Approximate values from a learned model for real and hypothetical materials.

## Si(110) with a BaTiSi₃O₉(0001) overlayer, fit 3
ML-r2SCAN+rVV10 with HSE06 band edges results
VBO (BaTiSi₃O₉ − Si): -3.09 eV